Estimated by a model fitted to DFT

When As in interstitial configuration [+3] in ZrO2 (tetragonal) is calculated with ML-r2SCAN, the migration barrier is 1.91 eV.

When Ga on B's site next to Si on B's site in BN (F-43m) is calculated with surrogate HSE06, the binding energy of the pair in charge state +1 is -0.09 eV.

We ran ML-estimated r2SCAN on Y on Ti moving with a neighbouring V_Ti [-5] in TiO2 (anatase) and found that its diffusion barrier is 2.25 eV.

When the Nb_Zn-Zr_Zn complex in zinc-blende ZnTe is calculated with surrogate HSE06, the binding energy (positive if they attract) (between neutral defects) is 0.29 eV.

When the P_Hf-S_O pair in polar orthorhombic HfO2 is calculated with estimated HSE06, the energy gain upon P_Hf(+1) + S_O(+4) → P_Hf–S_O(+5) is 1.67 eV.

When a Sn_Si substitution paired with an extra, interstitial N atom in zinc-blende SiGe (F-43m) (an ordered alloy) is calculated with ML-HSE06 (remark: shallow levels aren't counted), the (+1/0) level measured from the valence band maximum is 0.18 eV.

We ran ML-HSE06 on Ca on In's site next to Cu on In's site in bixbyite In2O3 and found that its binding energy (positive if they attract) (Ca_In(-1) + Cu_In(-1) → Ca_In–Cu_In(-2)) is -0.1 eV.

We ran ML-predicted HSE on B on Ga's site next to interstitial vanadium (V, which isn't a vacancy) in beta-Ga2O3 (C2/m) and found that its binding energy E_b (energy cost of separating the pair) for (B_Ga–vanadium_i)^{•} from B_Ga^{×} + vanadium_i^{•} is 0.86 eV.